Values estimated by a neural network for possibly hypothetical materials (not first-principles results)

With ML-DFT-r2SCAN, we obtain for La6CoAu2 (P21/c) an estimated energy gap of 0.00 eV. With ML-r²SCAN+rVV10, we obtain for BeGa₂Se₂Te₂V (P2₁2₁2₁) an estimated energy gap of 0.85 eV. Calculations on CaNi2Sb2 (I4/mmm) with ML-DFT-r2SCAN yield an estimated energy gap of 0.00 eV. With ML-DFT-r2SCAN, we obtain for TeTh₃ (Cmcm) an estimated energy gap of 0.00 eV. Calculations on DyNaO₂ (P2/c) with ML-r²SCAN+U (remark: 4f levels left out) yield an estimated energy gap of 4.82 eV. Calculations on Ca2F2Sn (C2/m) with ML-DFT-r2SCAN yield an estimated energy gap of 0.00 eV. With ML-DFT-r2SCAN, we obtain for Si2ON2 (Imm2) an estimated energy gap of 5.61 eV. With ML-DFT-r2SCAN, we obtain for Mn2Cu3Ga (P-3m1) an estimated energy gap of 0.00 eV. With ML-DFT-r2SCAN, we obtain for CoIr₁₂Mn₃ (Pn-3m) an estimated energy gap of 0.00 eV. With ML-DFT-r2SCAN, we obtain for Mg5PdPt4 (P4/mmm) an estimated energy gap of 0.00 eV. Calculations on MoOF (P21/m) with ML-r²SCAN+U yield an estimated energy gap of 3.04 eV. Calculations on Y3HgTe2 (Immm) with ML-r²SCAN+rVV10 yield an estimated energy gap of 0.00 eV. Calculations on Mg5SnCl12 (C2/m) with ML-r²SCAN+rVV10 yield an estimated energy gap of 3.98 eV. Calculations on BH₄NaO₄ (P2₁2₁2₁) with ML-DFT-r2SCAN yield an estimated energy gap of 5.91 eV. Calculations on Sr2CuPt3 (R-3m) with ML-DFT-r2SCAN yield an estimated energy gap of 0.00 eV. With ML-DFT-r2SCAN, we obtain for Zr3Ti3GaSb2 (P-62m) an estimated energy gap of 0.00 eV.